These calculated values have been blurred a little, so none is exact

According to approximate HSE, Al on Ga's site next to N on O's site in β-Ga2O3 [C2/m] (remark: Al_Ga–N_O(+3) has rearranged away from the named sites) has a (+3/+1) level relative to the valence band maximum of 1.02 eV. According to approximate HSE, a boron–nitrogen defect pair (BN–NB) in h-boron nitride has an E_bind (B_N[0] + N_B[+1] ⇌ (B_N-N_B)[+1], positive = bound) of 5.37 eV.